Formula & Symmetry & System & Functional & Remark & Result \\
\hline
Ca2AsI (0001) grown on ZnO (10-10) & - & - & ML-r2SCAN+rVV10 with HSE06 band edges & - & valence-band edge of Ca2AsI above that of ZnO 1.48 eV \\
Cu2Co(AsO4)2 & P-1 & - & ML-r2SCAN & without LO-TO splitting & maximum zone-center phonon frequency (no LO-TO splitting) 856 cm^-1 \\
a-Si0.9Dy0.1O1.95 on Ga2AsP & - & - & ML-r2SCAN with hybrid band edges & a learned potential made the glass; this method failed a lab check; 4f levels left out & CBO (Si0.9Dy0.1O1.95 minus Ga2AsP) 3.25 eV \\
Ga6CuTe3As4 & Pm & Te_{i} migration, ion charge: 3, path: the easiest & ML-r2SCAN on a learned potential's paths & - & E_m 0.47 eV \\
InxGa1−xAs (x = 0.3125)–AlAs heterointerface (substrate: AlAs0.25Sb0.75(001)) & - & - & ML-HSE06+SOC & this method failed a lab check & valence-band edge of In0.3125Ga0.6875As above that of AlAs 0.44 eV \\
Be5Au/AlN (10-10) metal-semiconductor junction & - & - & ML-r2SCAN with HSE06 band edges & this method failed a lab check & Schottky barrier height for electrons 2.64 eV \\
La6Fe12Sn2Sb17 & P1 & - & ML-r2SCAN & - & predicted bandgap 0.00 eV \\
ZnGeC & P-3m1 & - & ML-r2SCAN & - & plasma frequency ω_p 4.89 eV \\
a-Al2O3 with a NbNi metal gate & - & - & ML-r2SCAN & a learned potential made the glass; this method failed a lab check & EWF 4.03 eV \\
Ca2Ru2C3 & C2/m & - & ML-HSE06 & - & predicted bandgap 0.00 eV \\
Ba2HfSnS6 & P4mm & - & ML-r2SCAN & - & total (electronic + ionic) dielectric constant 26.9 \\
AgSbS2 & C2/c & - & ML-r2SCAN+rVV10 & - & hole effective mass 1.14 mₑ \\
ZnxCd1−xSe (x = 0.6875)–Cd0.375Mg0.625S0.3125Se0.6875 heterointerface (substrate: InP(001)) & - & - & ML-HSE06+SOC & this method failed a lab check & valence-band edge of Zn0.6875Cd0.3125Se above that of Cd0.375Mg0.625S0.3125Se0.6875 0.65 eV \\
Sc3Ge2Zr2 & P-1 & - & ML-r2SCAN & - & resistivity ρ at 300 K 113 μΩ-cm \\
Rb6Ba3Zr3U6Se19 & C2/m & - & ML-r2SCAN+rVV10 & - & bulk modulus K 42.7 GPa \\
Hf2CN & P4/mmm & - & ML-PBEsol & - & modulus of elasticity in shear 205 GPa \\